crystalline IrTa/amorphous Al2O3 stack by ML-r²SCAN (remark: a learned potential made the glass) -> unrelaxed W_sep 3.35 J/m^2
CsCrSi2O6 (C2/c, No. 15), (11-1) slab, from the bulk band edges by ML-HSE06 -> valence band maximum below the vacuum level 6.75 eV
thortveitite-type In2Si2O7, (131) slab by ML-r²SCAN -> CH3 adsorption energy using the regularized-restored SCAN (r²SCAN) functional 0.78 eV
Ca2NbSnBiO7 (Cc) by ML-r²SCAN (remark: without LO-TO splitting) -> ω_max(Γ) 778 cm⁻¹
Zr2Pd/H-terminated diamond(111) metal-semiconductor junction by ML-r2SCAN with HSE06 band edges (remark: this method failed a lab check) -> n-SBH 4.34 eV
InS (C2/m) by ML-r2SCAN+rVV10 -> effective mass of holes 0.52 m_0
melt-quenched amorphous TaYAlOx (Ta:Y:Al = 49:29:22) by ML-r2SCAN+rVV10 (remark: a learned potential made the glass) -> formation energy per atom -3.32 eV per atom
Ba(110) on AlN(11−20) (wurtzite structure) by ML-r2SCAN+rVV10 (remark: this method failed a lab check) -> work of separation W_sep 1.15 J/m^2
MoC(11-20) [P-6m2] grown on BaTiO3(100) [P4mm] by ML-r2SCAN+rVV10 (remark: this method failed a lab check) -> work of separation W_sep 2.34 J/m^2
Y3SbS6 (C2, No. 5), Y/Sb site exchange, charge: 0 by ML-r2SCAN+rVV10 -> close anti-site pair energy -0.17 eV
Ho6RhBi2 (P-62m) by ML-r2SCAN+rVV10 (remark: 4f levels left out) -> predicted E_g 0.00 eV
MoCoSn (I4mm), (001) surface by ML-r²SCAN -> surface energy per unit area 1.04 J/m^2
a-SiO2/YO_x/a-HfO2 (3.6×10¹⁴ Y atoms/cm² in the interlayer) by ML-r²SCAN (remark: a learned potential made the glass; this method failed a lab check; the HfO2 is largely crystalline) -> ΔVt -0.389 V
Nb8Ga (I4/mmm, No. 139), (109) slab by ML-r²SCAN -> electron work function 4.52 eV
Mo3Ga(111) [Pm-3n]/Ar(111) [Fm-3m] Schottky contact by ML-r2SCAN+rVV10 with HSE06 band edges (remark: this method failed a lab check) -> n-SBH 2.71 eV
La0.5Y0.5InO3/CaTiO3 interface on PbSnO3(001) by an ML model of a dielectric-dependent hybrid + SOC (remark: this method failed a lab check) -> VBO (La0.5Y0.5InO3 relative to CaTiO3) -0.07 eV
InAs/InAlAs (50% In) interface on InAs0.8125Sb0.1875(001) by ML-HSE06 + SOC (remark: this method failed a lab check) -> CBO (In0.5Al0.5As relative to InAs) 0.61 eV
monolayer MoTe2 on Nb(100) by ML-r2SCAN+rVV10 -> unrelaxed work of adhesion 1.92 J/m^2
TiRu3Al2 (P-3m1, No. 164), (01-12) slab by an ML model of the study of adsorption in HSE06+D4 (starting from r2SCAN's structures) -> HSE06+D4 adsorption energy of oxygen -1.34 eV
MgCdZn2Se4 (I-42m, No. 121), neutral cadmium vacancy defect, Cd-rich regime by ML-r2SCAN+rVV10 -> defect formation energy 3.84 eV
Ru(0001) on orthorhombic perovskite-structured LaInO3(010) by ML-r2SCAN+rVV10 with HSE06 band edges -> n-SBH 1.85 eV
crystalline VNiC2 on amorphous HfSiO4 by ML-r²SCAN (remark: a learned potential made the glass; this method failed a lab check) -> WF_eff 4.84 eV
Cu3GaAl2Se6 (C2, No. 5), aluminum-site calcium by ML-HSE06 (remark: further charges may be stable) -> charge-state transition level (−1/0) referenced to the VBM 0.07 eV
ScSb on amorphous SiO2 by ML-r²SCAN (remark: a learned potential made the glass; this method failed a lab check) -> WF_eff 3.57 eV